Estimated by a model fitted to DFT

monoclinic HfO2, Mn substituting for Hf paired with interstitial H
functional: ML-HSE06
binding energy (positive if they attract) (Fermi level at mid-gap): 1.04 eV

SiC, F(Si) diffusing via V(Si) in charge state -1, 4H
functional: surrogate r2SCAN
long-range migration barrier: 5.95 eV

theta-Al2O3, C_O-C_O pair
functional: estimated HSE06
remark: shallow levels aren't counted
energy of the 0/-1 transition above the valence band top: 4.45 eV

c-silicon, vanadium interstitial complexed with substitutional Sb
functional: surrogate HSE06
remark: shallow levels aren't counted
transition level above valence band (+1/0): 0.95 eV